Output of a DFT surrogate for possibly hypothetical materials (not simulated directly)

When Al2Cd3O12Si3 garnet is calculated with ML-r²SCAN+U, the linear pressure coefficient of Eg is 44 meV/GPa. When C9H10AgClN6O4 (space group P-1) is calculated with ML-r²SCAN+rVV10, the linear pressure coefficient of Eg is -75 meV/GPa. When ordered BeGe0.5Si0.5As2 (space group I-4) is calculated with ML-r²SCAN+rVV10, the linear pressure coefficient of Eg is -22 meV/GPa. When C6H8MnN10O2 (space group Aea2) is calculated with ML-r²SCAN+rVV10, the linear pressure coefficient of Eg is -151 meV/GPa. When V2MoSe4S2 (space group P3m1) is calculated with ML-r²SCAN+rVV10, the linear pressure coefficient of Eg is -36 meV/GPa. When K2O4OsRb (space group P-1) is calculated with ML-r2SCAN, the linear pressure coefficient of Eg is -8 meV/GPa. We ran ML-r²SCAN+U on Ca2CrO3 (space group P-1) and found that its linear pressure coefficient of Eg is -14 meV/GPa. We ran ML-r²SCAN+U on orthorhombic MnNaO2 and found that its linear pressure coefficient of Eg is -17 meV/GPa. We ran ML-r²SCAN+U on F6IrNb (space group I4/mmm) and found that its linear pressure coefficient of Eg is 0 meV/GPa. We ran ML-r2SCAN on FeK3O7Rb3Re (space group Pm) and found that its linear pressure coefficient of Eg is 17 meV/GPa. When CaF18Ir2Sn3 (space group C2/m) is calculated with ML-r2SCAN, the linear pressure coefficient of Eg is 16 meV/GPa. When AlF6H6O2Rb (space group Pa-3) is calculated with ML-r2SCAN, the linear pressure coefficient of Eg is 143 meV/GPa. When PbNbF7 (space group P21/m) is calculated with ML-r2SCAN, the linear pressure coefficient of Eg is -76 meV/GPa. We ran ML-r2SCAN on O11Sr5Ta2 (space group P42/m) and found that its linear pressure coefficient of Eg is 7 meV/GPa. We ran ML-r²SCAN+rVV10 on Br5Lu2O5Sc3 (space group Pnma) and found that its linear pressure coefficient of Eg is -2 meV/GPa. We ran ML-r²SCAN+rVV10 on AgCl4NaPb (space group Imma) and found that its linear pressure coefficient of Eg is -35 meV/GPa. When O3ScY (space group C2) is calculated with ML-r2SCAN, the linear pressure coefficient of Eg is 14 meV/GPa. When As5P12Sc3Te3 (space group P-1) is calculated with ML-r2SCAN, the linear pressure coefficient of Eg is -33 meV/GPa. We ran ML-r2SCAN on Cu2HfSTe2 (space group C2/m) and found that its linear pressure coefficient of Eg is -59 meV/GPa. When SnSbTeSeI (space group P21) is calculated with ML-r²SCAN+rVV10, the linear pressure coefficient of Eg is -99 meV/GPa. We ran ML-r²SCAN+U on CdCoO4Si (space group P63) and found that its linear pressure coefficient of Eg is 12 meV/GPa. When FOSb (space group Pnna) is calculated with ML-r2SCAN, the linear pressure coefficient of Eg is -48 meV/GPa. When ZnSi16Ge7 (space group I-4m2) is calculated with ML-r2SCAN, the linear pressure coefficient of Eg is -22 meV/GPa. We ran ML-r2SCAN on NaO5Se (space group P212121) and found that its linear pressure coefficient of Eg is -13 meV/GPa. We ran ML-r²SCAN+rVV10 on F6Ga2H2Mg (space group P-1) and found that its linear pressure coefficient of Eg is 6 meV/GPa. We ran ML-r2SCAN on OSe3Zn4 (space group P-43m) and found that its linear pressure coefficient of Eg is 33 meV/GPa. We ran ML-r2SCAN on CuTa2O6 (space group Pmmm) and found that its linear pressure coefficient of Eg is -1 meV/GPa. When CoF6Ga (space group R-3) is calculated with ML-r²SCAN+U, the linear pressure coefficient of Eg is 17 meV/GPa. When CaO3Zn2 (space group Immm) is calculated with ML-r2SCAN, the linear pressure coefficient of Eg is 25 meV/GPa. When Ba4Sr2V3N9 (space group Cmc21) is calculated with ML-r2SCAN, the linear pressure coefficient of Eg is 11 meV/GPa. We ran ML-r²SCAN+rVV10 on C8H6MnBr2N4 (space group Cmcm) and found that its linear pressure coefficient of Eg is -106 meV/GPa. We ran ML-r²SCAN+U on Mg3Nb2NiO9 (space group R3) and found that its linear pressure coefficient of Eg is -7 meV/GPa.